Learned estimates of DFT results.

Calculations on Pd5SnAu (space group #123) with ML-r²SCAN yield a ρλ of 12.3 ×10⁻¹⁶ Ω m².
With ML-r²SCAN, we obtain for Mg2AgSi (space group P63/mmc) a ρλ of 17.5 ×10⁻¹⁶ Ω m².
Calculations on Y2SrPt2 (space group #71) with ML-r²SCAN yield a ρλ of 18.8 ×10⁻¹⁶ Ω m².
With ML-r²SCAN, we obtain for Hf6Sn3C4 (space group #194) a ρλ of 19.3 ×10⁻¹⁶ Ω m².
With ML-r²SCAN, we obtain for SrMoGa3 (space group Pm-3m) a ρλ of 21.2 ×10⁻¹⁶ Ω m².
With ML-r²SCAN, we obtain for Ca9YAg10S7 (space group #62) a ρλ of 45.0 ×10⁻¹⁶ Ω m².
With ML-r2SCAN+rVV10, we obtain for Ba2ScHfSe6 (space group Fm-3m) a ρλ of 39.3 ×10⁻¹⁶ Ω m².
With ML-r²SCAN, we obtain for Sc3PtBi4 (space group #8) a ρλ of 29.2 ×10⁻¹⁶ Ω m².